Formula; Symmetry; Functional; Resistivity times mean free path along worst axis [×10⁻¹⁶ Ω m²]
rhombohedral Sr3Mg3In8Bi2; #146; ML-r2SCAN; 53
monoclinic Sc2Ni3Pt4; #12; ML-r2SCAN; 18.6
Mn3VRh2; P4/mmm; ML-r2SCAN; 26.8
orthorhombic Co5Cu; #38; ML-r2SCAN; 9.7